Predictions of a model fitted to DFT for possibly hypothetical materials

When rhombohedral YAc3(BO3)4 (#146) is calculated with ML-HSE06 hybrid DFT, the estimated band-gap energy is 6.37 eV. We ran ML-r2SCAN meta-GGA on monoclinic Cs3BiTe3 (#15) and found that its static dielectric constant κ is 9.3. We ran ML-r2SCAN+rVV10 on P4/mbm Nb3B2(110) on Fm-3m Cu(100), fit 2 (remark: this method failed a lab check) and found that its interface separation energy is 3.97 J m-2. When monoclinic KCa2PuO6 (#14) is calculated with ML-r2SCAN meta-GGA, the electron effective mass is 25.0 m0. We ran ML-HSE06 with spin–orbit coupling on In0.5Ga0.5As/Al0.8125Ga0.1875As0.0625Sb0.9375 on InP(001) (remark: this method failed a lab check) and found that its VBO (In0.5Ga0.5As relative to Al0.8125Ga0.1875As0.0625Sb0.9375) is -0.47 eV. When the orthorhombic perovskite-structured LaScO3(010)/Ca(001) interface is calculated with ML-r2SCAN+rVV10 (remark: this method failed a lab check), the work of interfacial separation per unit area is 2.03 J m-2. We ran ML-r2SCAN meta-GGA on trigonal MnCo2Ni4Sn3 (#149) and found that its ρ(300 K) is 23.4 μΩ·cm. We ran ML-r2SCAN+rVV10 on the SnS2 monolayer/Al(111) interface and found that its unrelaxed work of adhesion is 6.66 J m-2. When hexagonal SrCa2Y6O12 (#174) is calculated with ML-r2SCANh, the E_f is -3.62 eV atom⁻¹. When InGaAs2 covered by a-Nb0.7Y0.3O2.2 is calculated with ML-r2SCAN with hybrid band edges (remark: a learned potential made the glass; this method failed a lab check), the conduction band offset (barrier for electrons) is 1.76 eV. When glassy Se55Te31Si14 is calculated with an ML model of a learned potential, the ρ is 4.26 g/cm³. When tetragonal Mn5InAs(111) surface (#123) is calculated with ML-r2SCAN meta-GGA, the workfunction is 4.07 eV. We ran ML-r2SCAN+rVV10 with HSE06 band edges on the Pb3O4(110) [Pbam]/MoO3(100) [Pnma] interface, coincidence cell 2 and found that its VBO (Pb3O4 relative to MoO3) is 2.47 eV. We ran ML-r2SCAN+rVV10 on the WSSe monolayer (Se side down)/Co(0001) interface and found that its unrelaxed work of adhesion is 0.94 J m-2. When orthorhombic LiBa3Si3 (#63) is calculated with ML-r2SCAN meta-GGA, the bulk modulus K is 32.5 GPa. We ran an ML model of a dielectric-dependent hybrid with spin–orbit coupling on the NaTa0.25Nb0.75O3/KTaO3 interface, (001) orientation, at the in-plane lattice constant of NdScO3 (remark: this method failed a lab check) and found that its CBO (KTaO3 relative to NaTa0.25Nb0.75O3) is 0.32 eV. We ran ML-r2SCAN+U on TlDy2Cl6 (C2) and found that its E_f is -2.29 eV atom⁻¹. We ran ML-r2SCAN+rVV10 on MnTe2 (2L) (remark: this method failed a lab check) and found that its separation work is 0.384 J m-2. We ran ML-r2SCAN+U on hexagonal silver metatitanate (#173) and found that its electron effective mass is 0.79 m0. We ran ML-r2SCAN meta-GGA on tetragonal MoFe3Pt4(101) surface (#123) and found that its workfunction is 4.58 eV. We ran ML-r2SCAN+rVV10 on hexagonal Sb2Se2S (#186) and found that its effective mass of a hole (m*_h) is 0.40 m0. We ran ML-r2SCAN meta-GGA on orthorhombic NbRh2Zn (#25) and found that its shear elastic modulus is 73 GPa. When monoclinic Zr6Co5Pt4Rh5 (#11) is calculated with ML-r2SCAN meta-GGA, the intraband plasma frequency is 2.49 eV. We ran ML-r2SCAN meta-GGA on CaMg3O4 (Pmmm) and found that its static dielectric constant κ is 15.8. When glassy Si0.09C0.18N0.39H0.34 (density 2.230 g/cm³) is calculated with ML-r2SCAN+rVV10 (remark: a learned potential made the glass), the formation energy per atom is -0.52 eV atom⁻¹. When monoclinic CsTlGeS3 (#12) is calculated with ML-r2SCAN+rVV10, the electron effective mass is 1.28 m0. When a LaP(100) [Fm-3m]/Sr2Sn(101) [Pnma] junction is calculated with ML-r2SCAN+rVV10 (remark: this method failed a lab check), the interface separation energy is 0.97 J m-2. When triclinic LiNi9O10 (#2) is calculated with ML-r2SCAN meta-GGA, the bulk modulus K is 196 GPa. We ran ML-r2SCAN meta-GGA on P as a dilute alloying solute in cubic wolfram (#229) and found that its impurity solution energy relative to its pure element is 1.39 eV. We ran ML-r2SCAN+D3 on glassy S52As32Si16 (remark: a learned potential made the glass) and found that its estimated electronic gap not counting tail states is 2.22 eV. We ran ML-r2SCAN+rVV10 with HSE06 band edges on Au(111) on MgWO4(−111) (wolframite structure) and found that its E_c − E_F at the interface is 1.20 eV. We ran ML-r2SCAN meta-GGA on monoclinic BaGd2ZnS5 (#5) and found that its bulk modulus K is 59 GPa.